Learned estimates of DFT results for real and hypothetical materials (not simulated directly).

YSn$_{2}$AsTe$_{4}$ in P2/m, #10 / ML-DFT (r2SCAN) / elastic stiffness constant C$_{12}$ 21 GPa